melt-quenched amorphous Zr-Si-Ti-O (cation ratio Zr:Si:Ti = 78:17:5) by ML-r²SCAN+rVV10 (remark: a learned potential made the glass) -> density 4.90 g/cm³
melt-quenched amorphous silicon barium aluminum oxide (Ba/(Si+Ba+Al) = 0.33, Al/(Si+Ba+Al) = 0.1) by ML-r²SCAN+rVV10 (remark: a learned potential made the glass) -> density 3.65 g/cm³
a-Co-Zn (31 at.% Zn, balance Co) by ML-r²SCAN (remark: a learned potential made the glass) -> density 8.57 g/cm³
melt-quenched amorphous IGTO (In:Sn:Ga = 49:38:13) by ML-r²SCAN+rVV10 (remark: a learned potential made the glass) -> density 6.61 g/cm³
a-Fe-P-Pt (26 at.% P and 8 at.% Pt, balance Fe) by ML-r²SCAN (remark: a learned potential made the glass) -> density 8.08 g/cm³
melt-quenched amorphous niobium silicon tantalum germanium oxide (Si/(Nb+Si+Ta+Ge) = 0.14, Ta/(Nb+Si+Ta+Ge) = 0.13, Ge/(Nb+Si+Ta+Ge) = 0.07) by ML-r²SCAN+rVV10 (remark: a learned potential made the glass) -> density 4.26 g/cm³
amorphous Fe60B25Ta15 by ML-r²SCAN (remark: a learned potential made the glass) -> density 9.54 g/cm³
melt-quenched amorphous titanium silicon tantalum oxide (Ti$_{0.88}$Si$_{0.08}$Ta$_{0.04}$O$_{2.02}$) by ML-r²SCAN+rVV10 (remark: a learned potential made the glass) -> density 3.98 g/cm³
melt-quenched amorphous SiSrON (34.8 at.% Si, 3.4 at.% Sr, 38.9 at.% O and 22.8 at.% N) by ML-r²SCAN+rVV10 (remark: a learned potential made the glass) -> density 2.80 g/cm³
melt-quenched amorphous SrAlHfON (41.1 at.% Sr, 8 at.% Al, 4.3 at.% Hf, 16.3 at.% O and 30.3 at.% N) by ML-r²SCAN+rVV10 (remark: a learned potential made the glass) -> density 4.51 g/cm³
amorphous Bi66Zr30Ba4 oxide by ML-r²SCAN+rVV10 (remark: a learned potential made the glass) -> density 7.39 g/cm³
melt-quenched amorphous niobium aluminum magnesium hafnium oxide (Al/(Nb+Al+Mg+Hf) = 0.33, Mg/(Nb+Al+Mg+Hf) = 0.16, Hf/(Nb+Al+Mg+Hf) = 0.13) by ML-r²SCAN+rVV10 (remark: a learned potential made the glass) -> density 4.81 g/cm³